Surrogate-model predictions

Q: What does ML-r2SCAN+rVV10 give for indium monoselenide (0001) [P-6m2] covered by Hf2Ge(112) (remark: this method failed a lab check: work of separation)?
A: The work of separation per unit area is 1.8 J/m2.

Q: What does ML-r2SCAN+rVV10 give for SrHg(110) covered by silver(111)?
A: The work of separation per unit area is 1.7 J/m2.